Machine-learning estimates, not calculations

## β-Si3N4, C on N's site next to P on N's site
surrogate HSE06 results
remark: shallow levels aren't counted
-1/-3 charge-state transition energy above the VBM: 5.71 eV